Compound, Symmetry, System, Functional, Remark, Result
"InAs–In0.125Al0.8125Ga0.0625As0.4375Sb0.5625 heterointerface, (001) orientation, at the in-plane lattice constant of In0.75Al0.25As", -, -, ML-HSE06 + SOC, this method failed a lab check, electron barrier from InAs into In0.125Al0.8125Ga0.0625As0.4375Sb0.5625 1.23 eV
amorphous Mg43Ga29Sr28 oxide, -, -, ML-hybrid DFT (HSE06), a learned potential made the glass, predicted bandgap with tail states 4.31 eV
monoclinic Ni3Sn4(100)/cubic MgAl2O4(110) interface, -, -, ML-r2SCAN+rVV10 with HSE06 band edges, this method failed a lab check, n-SBH 3.33 eV
InCrV2BaO9, "C2/c, no. 15", -, ML-r2SCAN+U, -, hole effective mass m_p* 9.7 m0
MoHfSnO6, "I222, no. 23", -, ML-hybrid DFT (HSE06), -, predicted energy band gap 2.00 eV
hexagonal Sm(0001) deposited on orthorhombic InBr(010), -, -, ML-r2SCAN+rVV10, this method failed a lab check, W_sep 1.49 J m-2
cubic CdF2(110)/cubic GaAs(110) heterostructure, -, -, ML-r2SCAN+rVV10 with HSE06 band edges, -, hole barrier from CdF2 into GaAs -4.77 eV
amorphous Te66Ti26La8 oxide, -, -, ML-DFT (r2SCAN), a learned potential made the glass, DC dielectric constant 23.4
cubic RuAl(110) deposited on hexagonal Sc5Ge3(10-10), -, -, ML-r2SCAN+rVV10, this method failed a lab check, W_sep 3.73 J m-2
Sb4Ag3, "I4/mmm, no. 139", -, ML-DFT (r2SCAN), -, modulus of elasticity in shear 20.5 GPa
(10-13) AgMoAsS surface, "P3m1, no. 156", -, ML-r2SCAN+rVV10, -, ionization potential (IP) 4.86 eV
MgSc2O4, Pnma, "Mg migration by the vacancy mechanism, charge: 2, path: the easiest", ML-r2SCAN on a learned potential's paths, -, barrier height for migration 0.78 eV